These calculated values have been blurred a little, so none is exact

We ran approximate DFT-HSE06 on the Ga_Hf–Mg_Hf pair in HfO4Zr (Pc) (ordered alloy structure) (remark: the host may rearrange around Ga_Hf–Mg_Hf(0); the host may rearrange around Mg_Hf(0)) and found that its Eb (energy released on pairing) for neutral pair from neutral constituents is 1.31 eV.
We ran approximate DFT-HSE06 on the N_i–N_i pair in monoclinic HfO2 (remark: N_i–N_i(-6) can rearrange into a lower defect; N_i–N_i(-6) is lower with its parts further apart; the host may rearrange around N_i–N_i(-6); N_i–N_i(-6) may not be converged; N_i(-3) can rearrange into a lower defect; the host may rearrange around N_i(-3); N_i can rearrange into a lower defect) and found that its Eb (energy released on pairing) for N_i′′′ + N_i′′′ → (N_i-N_i)′′′′′′ is -1.89 eV.
When C on N's site next to In on Ga's site in wurtzite GaN (P63mc) is calculated with approximate DFT-HSE06, the transition level ε(0/-) measured from the VBM is 0.64 eV.
We ran approximate DFT-HSE06 on the Zn_Al–V_Al pair in alpha-Al2O3 (R-3c) (remark: Zn_Al–v_Al(+1) can rearrange into a lower defect; Zn_Al–v_Al can rearrange into a lower defect; the host may rearrange around v_Al(+1); v_Al can rearrange into a lower defect) and found that its Eb (energy released on pairing) for Zn_Al^{×} + V_Al^{•} → (Zn_Al-V_Al)^{•} is 0.85 eV.